{"formula": "TaAgO₂F₂", "sg": "P2₁/m", "xc": "ML-r2SCAN", "hole mass [m_e]": 6}
{"formula": "AlMg₂PO₄", "sg": "P1", "xc": "ML-r2SCAN, without spin-orbit coupling, averaged at 300 K, over all directions", "mean hole mass [mₑ]": 1.6}